ML estimates for real and hypothetical materials (not calculations).

[ML-r2SCAN on a learned potential's paths] Zn4KP3 (P4/mmm, #123), migration of the zinc vacancy, ion charge: 3, path: the easiest: migration barrier = 0.75 eV
[ML-r2SCAN on a learned potential's paths] SnCo4Fe2Ge (P4/mmm, #123), migration of the germanium vacancy, path: the easiest: migration barrier = 1.87 eV
[ML-r2SCAN on a learned potential's paths] AgLaCaGe (F-43m, #216), migration of the germanium vacancy, path: the easiest: migration barrier = 1.46 eV
[ML-HSE06 on a learned potential's paths] BiCs3O4 (Pnma, #62), migration of the oxygen vacancy, ion charge: -2, path: the easiest: migration barrier = 0.57 eV
[ML-r2SCAN on a learned potential's paths] Ca2Ac2Pd15 (R-3m), Pd migration by the vacancy mechanism, path: the easiest: migration barrier = 1.17 eV
[ML-r2SCAN on a learned potential's paths] MoSc6O12 (R-3, #148), migration of the scandium vacancy, ion charge: 3, path: the easiest: migration barrier = 2.18 eV
[ML-r2SCAN on a learned potential's paths] face-centered cubic Zn, migration of the zinc vacancy, path: the easiest: migration barrier = 0.24 eV
[ML-r2SCAN+U on a learned potential's paths] VCsSi2S3O3 (C2/c, #15), migration of the cesium vacancy, ion charge: 1, path: the easiest: migration barrier = 0.72 eV
[ML-HSE06 on a learned potential's paths] AlGaAs2 (R3m, #160), migration of the aluminum vacancy, ion charge: 3, path: the easiest: migration barrier = 1.87 eV
[ML-r2SCAN+U on a learned potential's paths] LaVO3 (Pnma), La migration by the vacancy mechanism, charge: 3, path: the easiest: migration barrier = 3.11 eV
[ML-r2SCAN on a learned potential's paths] Ta3SiC (Pnma), C migration by the vacancy mechanism, path: the easiest: migration barrier = 3.32 eV
[ML-r2SCAN on a learned potential's paths] Co3TlSc12C4 (R-3m, #166), migration of the carbon vacancy, path: the easiest: migration barrier = 3.02 eV
[ML-HSE06 on a learned potential's paths] BiVO4 (I41/amd), O migration by the interstitial mechanism, path: the easiest: migration barrier = 1.25 eV
[ML-r2SCAN+U on a learned potential's paths] Mg6VO8 (P4/mmm), O migration by the vacancy mechanism, charge: -2, path: the easiest: migration barrier = 1.57 eV
[ML-r2SCAN on a learned potential's paths] InAuZr (P-62m, #189), Zr_i migration, path: the easiest: migration barrier = 1.17 eV
[ML-HSE06 on a learned potential's paths] AlMg2AgS4 (I-42m, #121), Ag_i migration, ion charge: 1, path: the easiest: migration barrier = 0.21 eV